Estimates, from a fitted model

Each compound, then its ML-estimated bulk modulus [GPa]
FeLa3O6 124
Se5SiC2 11.3
TiYb 44.7
Y2SiPd9 154
ErB2Rh2C 208
Sc0.7Zr0.3F3.4 73
NdFeAsO0.75F0.25 96
WTiO4 220